Machine-learning estimates, not calculations

orthorhombic Ti3B4(001)/hexagonal AlN(10-10) interface by estimated r2SCAN+rVV10 (remark: this method failed a lab check: work of separation) → work of separation 2.45 J/m²
tetragonal MnAl(001)/monoclinic Nb6C5(021) interface by estimated r2SCAN+rVV10 → work of separation 3.71 J/m²
tetragonal ZrSiSe(001)/body-centered cubic Nb(100) interface by estimated r2SCAN+rVV10 → work of separation 2.12 J/m²
Fm-3m Rh(111) on Fm-3m Ac(110) by estimated r2SCAN+rVV10 → work of separation 3.49 J/m²
Pm-3m NdCd(110) on Fm-3m Pt(110) by estimated r2SCAN+rVV10 → work of separation 4.64 J/m²
fluorite-type PtIn2(111)/orthorhombic RuB2(001) interface by estimated r2SCAN+rVV10 → work of separation 2.38 J/m²
CuAu-I-type MnPt(110)/rhombohedral Ge4As2Te7(0001) interface by estimated r2SCAN+rVV10 (remark: this method failed a lab check: work of separation) → work of separation 1.43 J/m²
bct In(001)/cubic CuCl(100) interface by estimated r2SCAN+rVV10 (remark: this method failed a lab check: work of separation) → work of separation 0.81 J/m²
InSe(0001) (P63/mmc)/orthorhombic PtF4(100) interface by estimated r2SCAN+rVV10 → work of separation 0.64 J/m²
orthorhombic FeAl6(001)/monoclinic Nb2Se(100) interface by estimated r2SCAN+rVV10 → work of separation 1.93 J/m²
Pm-3m LaZn(100) on Pnma CaTiO3(010) by estimated r2SCAN+rVV10 (remark: this method failed a lab check: work of separation) → work of separation 2.97 J/m²
hexagonal CrSb(0001)/rhombohedral KLaO2(0001) interface by estimated r2SCAN+rVV10 (remark: this method failed a lab check: work of separation) → work of separation 0.43 J/m²
tetragonal Fe2B(101)/trigonal MgBr2(0001) interface by estimated r2SCAN+rVV10 (remark: this method failed a lab check: work of separation) → work of separation 0.23 J/m²
Cmcm TaB(001) on Cmcm ZrSi2(001) by estimated r2SCAN+rVV10 → work of separation 3.93 J/m²
3C-Ag(111)/CrSi2-type TaGe2(0001) interface by estimated r2SCAN+rVV10 → work of separation 2.23 J/m²
face-centered cubic Au(111)/hexagonal MgTe(11-20) interface by estimated r2SCAN+rVV10 (remark: this method failed a lab check: work of separation) → work of separation 0.99 J/m²